Machine-learning estimates for materials that may not exist (not first-principles results).

ML-r²SCAN+rVV10 run on KNa2ScI6 (No. 146) finished: m_h* = 4.2 m₀
ML-r²SCAN+U run on MgNb2V2O8 (No. 5) finished: m_h* = 12.5 m₀
ML-r²SCAN run on InZrF5 (No. 14) finished: m_h* = 2.72 m₀
ML-r²SCAN+rVV10 run on C18H18Br2F4N2Pd (No. 2) finished: m_h* = 16.0 m₀
ML-r²SCAN run on CsZn(HF2)F4 (No. 2) finished: m_h* = 6.5 m₀
ML-r²SCAN run on AlTiNbO6 (P42nm) finished: m_h* = 1.73 m₀
ML-r²SCAN run on NaRa4P3O12 (No. 229) finished: m_h* = 2.77 m₀
ML-r²SCAN+rVV10 run on Rb6BaCl8 (No. 225) finished: m_h* = 8.5 m₀
ML-r²SCAN run on LaNbO3(TeO3) (No. 2) finished: m_h* = 4.8 m₀
ML-r²SCAN run on FeTa3O9 (No. 62) finished: m_h* = 3.5 m₀
ML-r²SCAN+rVV10 run on KMgBr3 (Pnma) finished: m_h* = 2.42 m₀
ML-r²SCAN run on Sr6Sc3I2ClO9 (Cm) finished: m_h* = 1.85 m₀
ML-r²SCAN+rVV10 run on In4BrF3 (P1) finished: m_h* = 0.64 m₀
ML-r²SCAN run on RbNbO3 (No. 12) finished: m_h* = 7.5 m₀
ML-r²SCAN run on Rb3LuNb2O8 (No. 164) finished: m_h* = 5.0 m₀
ML-r²SCAN+rVV10 run on adamantane (C10H16) (No. 114) finished: m_h* = 4.7 m₀
ML-r²SCAN+rVV10 run on C14H12Cl2Cu2N6 (No. 15) finished: m_h* = 17.6 m₀
ML-r²SCAN+rVV10 run on Cs2V3Pb2S6F9 (No. 18) finished: m_h* = 3.3 m₀
ML-r²SCAN+rVV10 run on C20H12Cl4O2 (No. 14) finished: m_h* = 6.4 m₀
ML-r²SCAN+rVV10 run on Sc2S3 (P-1) finished: m_h* = 0.74 m₀
ML-r²SCAN run on SrCd2FeH8 (No. 156) finished: m_h* = 10.4 m₀
ML-r²SCAN+rVV10 run on C14H14FNO2S (P-1) finished: m_h* = 11.5 m₀
ML-r²SCAN+rVV10 run on In2SnS5 (P1) finished: m_h* = 1.74 m₀
ML-r²SCAN run on Li2Sn2O5 (No. 60) finished: m_h* = 4.0 m₀
ML-r²SCAN+rVV10 run on Pd(IO3)2 (Pbcn) finished: m_h* = 4.0 m₀
ML-r²SCAN+U run on MgCd2Ni4P2O15 (No. 1) finished: m_h* = 9.6 m₀
ML-r²SCAN run on SrY2SnO6 (Pna21) finished: m_h* = 6.3 m₀
ML-HSE06 with spin-orbit coupling where it matters, averaged at 300 K, over all directions run on Mg4SnSi (No. 123) finished: avg. m_h* at the HSE06 level = 0.288 m₀
ML-r²SCAN+U run on ZnZrV2O6 (No. 1) finished: m_h* = 9.0 m₀
ML-r²SCAN run on BaAl2SiS6 (No. 1) finished: m_h* = 2.44 m₀
ML-r²SCAN+U run on CsK2PuO5 (Immm) finished: m_h* = 4.5 m₀
ML-r²SCAN+rVV10 run on K2Sn2S3 (I213) finished: m_h* = 0.42 m₀